A fitted model's guesses for real and hypothetical materials (not first-principles results)

Pt₃Au on an a-HfO₂ substrate | ML-r²SCAN (remark: a learned potential made the glass; this method failed a lab check) | effective gate work function φm,eff: 5.1 eV
SrBiO₂Br [P2₁, No. 4] | ML-r²SCAN | predicted E_gap: 3.9 eV
Pa₂TeO₈ [C2/m, No. 12] | ML-HSE | predicted E_gap: 3.9 eV
In₂AlO₂ [P3̄m1, No. 164], In and Al on each other's sites, charge: 0 | ML-r²SCAN | site-exchange energy for two neighboring atoms: 2.5 eV
MgMnWO₆ [P4₂nm, No. 102] | ML-r2SCAN+U (remark: without LO-TO splitting) | top zone-centre optical mode: 867 cm-1
Sb₀.₈₅Ag₀.₁₅ glass | ML-r²SCAN (remark: a learned potential made the glass) | ε(0): 37
Sr₅As₃Cl [P6₃/mcm, No. 193] | ML-r2SCAN+rVV10 | effective mass of a hole (m*h): 0.30 m0
Ca₅Cu₃ [P6₃/mcm, No. 193] | ML-r2SCAN+rVV10 | bulk modulus K: 31 GPa
Cs2YHfScS6 [C2/m] | ML-r2SCAN+rVV10 | effective mass of a hole (m*h): 0.9 m0
Ta₉V₉Co₂Ir₄ [P4₂/mcm, No. 132] | ML-r²SCAN | bulk modulus K: 243 GPa
PbI₂ monolayer supported on VN(100) | ML-r2SCAN+rVV10 with HSE06 band edges (remark: this method failed a lab check) | ΦBn: -0.3 eV
La₃Au on an a-ZrO₂ substrate | ML-r²SCAN (remark: a learned potential made the glass; this method failed a lab check) | effective gate work function φm,eff: 3.6 eV
Zr in Ti at 650 K | ML-r²SCAN | grain boundary segregation free energy: -0.2 eV
Sc₃B₄ [P4/mnc, No. 128], neutral vacancy on the Sc sublattice, Sc-rich conditions | ML-r²SCAN | formation energy E_f: 3.9 eV
gallium titanium oxynitride glass (Ti/(Ga+Ti) = 0.08, N/(N+O) = 0.32) | an ML model of a learned potential | mass density: 4.4 g/cc
amorphous Ti77Al14Zr9 oxide | ML-r2SCAN+rVV10 (remark: a learned potential made the glass) | mass density: 4.0 g/cc
BaCoO₃ [Cmcm, No. 63] | ML-r2SCAN+U | effective mass of a hole (m*h): 5 m0
Sr₆ZrCo₅Ir₉ [R3m, No. 160] | ML-HSE | predicted E_gap: 0.0 eV
GaTe monolayer supported on Ti₂CCl₂ | ML-r2SCAN+rVV10 | unrelaxed interfacial cleavage energy: 0.2 J/m²
Ra₃CrHO₄ [P1, No. 1] | ML-HSE | predicted E_gap: 3.3 eV
CdO(100) contacted by MoC(112̄0) | ML-r2SCAN+rVV10 with HSE06 band edges (remark: this method failed a lab check) | ΦBn: -1.1 eV
Pm-3m Rb3AuO(110) on P-3m1 MgCl2(0001) | ML-r2SCAN+rVV10 (remark: this method failed a lab check) | work of separation W_sep: 0.1 J/m²
PdSe₂ monolayer supported on PtTe | ML-r2SCAN+rVV10 | unrelaxed interfacial cleavage energy: 0.3 J/m²
Pd₂As₂O₇ [C2/c, No. 15] | ML-HSE | ε_inf: 3.9
MnFe₂(PO₄)₃ [Pm, No. 6], (011) face | ML-r2SCAN+U | ionization potential (IP): 7.8 eV
amorphous Ge29Sb14Te37Se20 | ML-r2SCAN with HSE06's shift (remark: a learned potential made the glass; this method failed a lab check) | predicted E_Tauc: 0.7 eV
boron-hydrogen glass (78 at.% B and 22 at.% H, mass density 2.090 g cm⁻³) | ML-r2SCAN+rVV10 (remark: a learned potential made the glass) | energy of formation from the elements: 0.1 eV per atom
Pnma Pd3B(001) on F-43m InSb(100) | ML-r2SCAN+rVV10 (remark: this method failed a lab check) | work of separation W_sep: 2.1 J/m²
Ba₂YO₃F [P4/mmm, No. 123] | ML-r²SCAN | electron band mass: 0.6 m0
SrGe/diamond(111) interface | ML-r2SCAN with HSE06 band edges (remark: this method failed a lab check) | ΦBn: 3.8 eV
Sb₅O₆(PO₄) [Pmmm, No. 47], (010) face | ML-r²SCAN | ionization potential (IP): 6.1 eV
CaHf₀.₅Zr₀.₅O₃/Sr₀.₅Pb₀.₅Sn₀.₅Ti₀.₅O₃ heterostructure on a (001) PbHf₀.₂₅Sn₀.₇₅O₃ substrate | an ML model of a dielectric-dependent hybrid with spin–orbit coupling (remark: this method failed a lab check) | barrier height for electrons going from CaZr₀.₅Hf₀.₅O₃ to Sr₀.₅Pb₀.₅Sn₀.₅Ti₀.₅O₃: -1.5 eV